Machine-learned estimates follow: all values approximate what the named method would give, and none is a calculation or measurement. Some random noise has been added.

The ML-estimated r2SCAN data give the interfacial dopant segregation energy for an interstitial Pd atom located at the SiGe(001)/NiGa boundary (remark: an idealized interface) as -1.26 eV.
According to ML-estimated r2SCAN, the interface segregation energy for the Zr interstitial at the junction of amorphous Ga0.7La0.3O1.5 and Si(001) (remark: an idealized interface; a learned potential made the glass) equals about -3.0 eV.
The segregation energy (dopant energy at the best interface site minus that inside the semiconductor) that ML-estimated r2SCAN assigns to Se on the Si sublattice at an interface site in the Pd5B2/Si(111) stack (remark: an idealized interface) is about -2.1 eV.
Within the ML-estimated r2SCAN approximation, the segregation energy (negative when the best interface site is more stable than a site inside the semiconductor) for an interstitial Pt atom at the interface that Si(111) forms with Ga (remark: an idealized interface) takes the value -2.64 eV.
We consider the Zr interstitial at the Ge(001) face beneath a layer of Pt (fcc) (remark: an idealized interface), for which the ML-estimated r2SCAN best-site segregation energy is -3.05 eV.
